At the ML-r2SCAN level, ordered SrAg2Sn1.5Ge0.5 (space group #115) shows a lowest plasmon of 11.4 eV.
According to ML-r2SCAN, Pd5AlW4 (space group Amm2) has an elastic constant (C13) of 172 GPa.
At the ML-r2SCAN level, the Ag-Sn compound Ag2Sn (space group #139) shows a mean interband ε2 from 800 to 2500 nm of 23.6.
According to ML-r2SCAN+U, KCr2(Si2O7)2 (space group P-1) has a magnetisation of 0.058 T.
According to ML-r2SCAN, rhodium silver carbide (Rh2AgC) (space group #164) has a Young's modulus of 170 GPa.
At the ML-r2SCAN level, BaMgAuBi2 (space group I-4m2) shows a wavelength (dip in reflectance) of 560 nm.
According to ML-r2SCAN+rVV10, Cs8 O9 Pu4 Se3 (space group #12) has a hole density of states mass of 5.1 m_e.
At the ML-r2SCAN+U+rVV10 level, cesium manganese chloride (Cs3MnCl7) (space group #127) shows a distance to the next conduction band of its spin of 0.01 eV.
According to ML-r2SCAN shifted to the HSE06 gap, actinium technetium oxide (Ac2TcO5) (space group #87) has a refractive index at 589 nm (across c) of 2.45.
At the ML-r2SCAN shifted to the HSE06 gap+SOC level, Br1 F2 I1 Sr2 (space group #99) shows an onset of direct absorption at 1 per μm of 5.63 eV.
According to ML-r2SCAN with HSE06 band edges, the ZrGa2/O-terminated diamond(110) interface (remark: this method failed a lab check) has a hole barrier of 1.94 eV.
According to ML-r2SCAN, the Pt-Al compound Pt5Al (space group #12) has a resistivity times mean free path along worst axis of 12.3 ×10⁻¹⁶ Ω m².
At the ML-r2SCAN+rVV10 level, W(110) on HfN(001) (rock salt structure) shows a spacing of 2.36 Å.
According to ML-r2SCAN+rVV10, LaSc2Se3 (space group Immm) has a rms Fermi velocity of 5.62 ×10⁵ m/s.
At the ML-r2SCAN level, MoGa (space group P4/mmm) (remark: probably metallic, and in good metals electrons carry most of the heat) shows a minimum lattice thermal conductivity of 1.03 W/(m K).
According to ML-r2SCAN, cobalt iridium silicide (Co3IrSi2) (space group #26) has an interband ε2 (1 eV) of 38.1.